Neural-network predictions for real and hypothetical materials.

When a Be2Fe/GaN (000-1) stack is calculated with ML-DFT-r2SCAN, the areal energy density of the interface is 0.98 J/m^2.
When an YS/ZnS (110) stack is calculated with ML-DFT-r2SCAN, the areal energy density of the interface is -0.64 J/m^2.
When a Hf/N-terminated diamond (001) stack is calculated with ML-DFT-r2SCAN, the areal energy density of the interface is 0.54 J/m^2.
We ran ML-DFT-r2SCAN on NiSb2 on GaAs(110) and found that its areal energy density of the interface is 0.85 J/m^2.
When an YAg/ZnO (000-1) stack is calculated with ML-DFT-r2SCAN, the areal energy density of the interface is -5.01 J/m^2.
When an Y3Ge5/BP (001) stack is calculated with ML-DFT-r2SCAN, the areal energy density of the interface is 0.52 J/m^2.
When Ta2C on AlP(110) is calculated with ML-DFT-r2SCAN, the areal energy density of the interface is 1.30 J/m^2.
We ran ML-DFT-r2SCAN on V on AlGaAs2(110) and found that its areal energy density of the interface is 0.54 J/m^2.
We ran ML-DFT-r2SCAN on a Ta2B/CdSe (10-10) stack and found that its areal energy density of the interface is 1.14 J/m^2.
We ran ML-DFT-r2SCAN on a NbPtSi/Ga2AsP (110) stack and found that its areal energy density of the interface is 1.23 J/m^2.
When HfGe2 on CdTe(001) is calculated with ML-DFT-r2SCAN, the areal energy density of the interface is 0.29 J/m^2.
We ran ML-DFT-r2SCAN on a Sn4As3/ZnO (000-1) stack and found that its areal energy density of the interface is 0.85 J/m^2.
We ran ML-DFT-r2SCAN on a Hf2Pd/4H-SiC (0001) stack and found that its areal energy density of the interface is 1.23 J/m^2.
We ran ML-DFT-r2SCAN on a CoAl/H-terminated diamond (001) stack and found that its areal energy density of the interface is 2.34 J/m^2.
When HfPt3 on ZnS(110) is calculated with ML-DFT-r2SCAN, the areal energy density of the interface is 1.44 J/m^2.
When a TiB/diamond (001) stack is calculated with ML-DFT-r2SCAN, the areal energy density of the interface is 3.44 J/m^2.